Approximate values: calculated results with some random noise added.

We report the approximate PBE0 complex binding energy (Ga_Mg^{•} + Ga_Mg^{•} → (Ga_Mg-Ga_Mg)^{••}, positive means attraction) for gallium substituting for magnesium neighboring gallium substituting for magnesium in MgO as -0.36 eV.
Property: complex binding energy (C_O^{••••••} + Va_O^{••} → (C_O-Va_O)^{••••••••}, positive means attraction); system: a vacant oxygen site neighboring carbon substituting for oxygen in ferroelectric orthorhombic HfO2 (remark: the host may rearrange around C_O–v_O(+8); C_O–v_O(+8) may not be converged; the host may rearrange around C_O(+6); C_O(+6) may not be converged); approximate PBE0 value: about -2.40 eV.
The approximate r2SCAN value of the complex binding energy (C_O^{•••} + C_O^{•••} → (C_O-C_O)^{••••••}, positive means attraction) for carbon substituting for oxygen neighboring carbon substituting for oxygen in monoclinic ZrO2 (P21/c) (remark: C_O–C_O(+6) may not be converged; a level of C_O–C_O may be missing) is 1.5 eV.
In this work, the complex binding energy (Fermi level at the conduction band minimum, positive means attraction) for Se on As's site next to Zn on Ga's site in zinc-blende GaAs (F-43m) at the approximate HSE06 level is 0.45 eV.
The entry for a vacancy of Te next to a vacancy of Te in ZnTe (F-43m) (remark: v_Te–v_Te can rearrange into a lower defect; v_Te can rearrange into a lower defect) records the approximate HSE06 complex binding energy (Va_Te^{••} + Va_Te^{••} → (Va_Te-Va_Te)^{••••}, positive means attraction) as about -1.49 eV.
Here the complex binding energy (Fermi level at the valence band maximum, positive means attraction) for C on Si's site next to interstitial H in zinc-blende SiGe (F-43m, an ordered alloy) (remark: C_Si–H_i(+1) can rearrange into a lower defect; C_Si–H_i can rearrange into a lower defect; C_Si(0) can rearrange into a lower defect) is given by approximate HSE06 as 0.8 eV.
Property: complex binding energy (La_Zr^{×} + N_O^{•••••} → (La_Zr-N_O)^{•••••}, positive means attraction); system: La on Zr's site next to N on O's site in ZrSiO4 (I41/amd) (remark: La_Zr–N_O(+5) may not be converged; the host may rearrange around La_Zr–N_O(+5); N_O(+5) can rearrange into a lower defect; N_O(+5) may not be converged; the host may rearrange around N_O(+5)); approximate HSE06 value: about 1.20 eV.
Here the complex binding energy (H_i^{•} + N_i^{••} → (H_i-N_i)^{•••}, positive means attraction) for interstitial H next to interstitial N in monoclinic HfO2 (P21/c) (remark: H_i–N_i can rearrange into a lower defect; N_i can rearrange into a lower defect) is given by approximate r2SCAN as about -0.38 eV.
Method: approximate r2SCAN; property: complex binding energy (Ge_Al^{•} + N_O^{•} → (Ge_Al-N_O)^{••}, positive means attraction); structure: Ge on Al's site next to N on O's site in α-Al2O3 (R-3c); value: -0.2 eV.
We report the approximate PBE0 complex binding energy (F_O^{•} + H_i^{•} → (F_O-H_i)^{••}, positive means attraction) for interstitial hydrogen neighboring fluorine substituting for oxygen in cubic In2O3 as about 0.0 eV.
At the approximate r2SCAN level, the complex binding energy (P_Si′ + P_Si^{•} → (P_Si-P_Si)^{×}, positive means attraction) for phosphorus substituting for silicon neighboring phosphorus substituting for silicon in sinoite (Si2N2O) is about 2.0 eV.
Checked the approximate HSE06 complex binding energy (Fermi level in the middle of the gap, positive means attraction) for substitutional tin neighboring substitutional selenium in Si and got about 0.49 eV.
